Throughout this document, values are a machine-learned model's estimates of what the named functional would produce, not calculations or measurements. Some random noise has been added.

With exchange and correlation described by ML-estimated r2SCAN, the segregation energy for a single Hf interstitial in the interfacial region of VSi2/Si(110) (remark: an idealized interface) is -2.7 eV.
ML-estimated r2SCAN+rVV10 | Sb(0001) on TiSi2(001) (C54 structure) with 12.4 atoms/nm² of H trapped beneath the film (remark: this method has passed no lab check, and failed one on pairs that react) | relaxed work of adhesion | about 0.4 J/m²
With ML-estimated HSE06, the defect binding energy (pair and separate parts all uncharged, positive means bound) for the Re-on-Zr substitution and a single S interstitial in adjacent positions in the ZrO2 lattice is 1.64 eV.
Note that the ML-estimated r2SCAN+rVV10 relaxed adhesion energy (work per area to split the interface, minimized over which surface keeps the impurity) for a layer of Ru(0001) on a substrate of HfO2(001) (baddeleyite structure) with Cl at 0.85 monolayer coverage sandwiched between them (remark: this method failed a lab check: a work of adhesion's change between two substrates) is about 0.42 J/m².
Applied to a single Cr interstitial sitting between the RhGe film and the SiGe(110) surface (remark: an idealized interface), ML-estimated r2SCAN gives the segregation energy (negative when the best interface site is more stable than a site inside the semiconductor) as -1.7 eV.
The ML-estimated HSE06 number for the pair stabilization energy (energy saved by combining two neutral defects into a neutral complex) of the first-neighbour pair formed by C at a site normally held by Mo and Sr at a site normally held by Mo in monolayer MoS2 is about 1.6 eV.
